Machine-learning estimates for possibly hypothetical materials (not calculations)

With ML-r2SCAN, we obtain for CaAg (Cmcm) a plasma energy ħω_p of 5.03 eV.